Formula	Symmetry	Method	D(EF) [per eV per atom]
Ag5In10Hf6	C2/m	ML-r2SCAN	0.376